Properties predicted by machine learning for known or invented materials:

ML-DFT (PBEsol) gives Ti₁₅FeC₁₅N (R3̄m, no. 166) a rigidity modulus of 196 GPa. ML-DFT (r2SCAN) predicts that TaAl5PdPt6W (Pmm2) has a rigidity modulus of 88 GPa.